Surrogate-model predictions

ML-r²SCAN+rVV10 gives Pa-3 PdAs2(110) on I4/mcm Ta5Ge3(110) a separation work of 3 J/m². ML-r²SCAN+rVV10 gives Pnma IrGe(001) on P4/mmm CuAu(101) a separation work of 2.4 J/m². ML-r²SCAN+rVV10 predicts that the HgIn(10-14)/cesium auride (100) interface (remark: this method failed a lab check: work of separation) has a separation work of 1.08 J/m². ML-r²SCAN+rVV10 predicts that P21/m Nb2Se3(10-1) on Fm-3m NaCl(110) (remark: this method failed a lab check: work of separation) has a separation work of 0.31 J/m². ML-r²SCAN+rVV10 predicts that the dimolybdenum carbide (111)/YCuS<sub>2</sub>(100) interface (remark: this method failed a lab check: work of separation) has a separation work of 1.86 J/m². ML-r²SCAN+rVV10 predicts that the silver subfluoride (01-11)/copper indium diselenide (101) interface (remark: this method failed a lab check: work of separation) has a separation work of 1.12 J/m². ML-r²SCAN+rVV10 gives the boron phosphide (111)B/thulium oxysulfide (0001) interface a separation work of 1.56 J/m². ML-r²SCAN+rVV10 gives the PdCoO<sub>2</sub>(0001)/lanthanum antimonide (100) interface a separation work of 3.19 J/m².